Estimates for ideal, clean interfaces

compound; theory; remark; work of separation [J/m²]
tetragonal TaP (103)/hexagonal CdSe (10-10) interface; ML-predicted r2SCAN+rVV10; this method failed a lab check: work of separation; 0.66
orthorhombic Rh2O3 (100)/bixbyite Ho2O3 (100) interface; ML-predicted r2SCAN+rVV10; -; 1.64
C2/m TaSb2(10-1) on P-31m Ta2N(11-2-1); ML-predicted r2SCAN+rVV10; -; 2.17
cubic YH2 (111)/monoclinic ZrTe3 (001) interface; ML-predicted r2SCAN+rVV10; -; 1.15
oP10-CrB4 (101)/face-centered cubic Al (100) interface; ML-predicted r2SCAN+rVV10; -; 2.6
Mo (110) on an orthorhombic perovskite-structured SrSnO3 (001) substrate; ML-predicted r2SCAN+rVV10; this method failed a lab check: a work of adhesion's change between two substrates; 3.36
cubic NiAl (110)/cubic SrTiO3 (110) interface; ML-predicted r2SCAN+rVV10; this method failed a lab check: work of separation; 1.28
Fm-3m Ag(100) on R-3c AlF3(10-14); ML-predicted r2SCAN+rVV10; this method failed a lab check: work of separation; 0.38
NaCl-type LiI (100)/cubic SrTe (100) interface; ML-predicted r2SCAN+rVV10; -; 0.27
Pm-3m HoMg(100) on P63/mmc NiAs(10-10); ML-predicted r2SCAN+rVV10; -; 3.47
P4/mmm FePt(001) on C2/m AlWO4(20-1); ML-predicted r2SCAN+rVV10; this method failed a lab check: work of separation; 1.35
orthorhombic LaRh (010)/orthorhombic CaSnO3 (010) interface; ML-predicted r2SCAN+rVV10; this method failed a lab check: work of separation; 3.24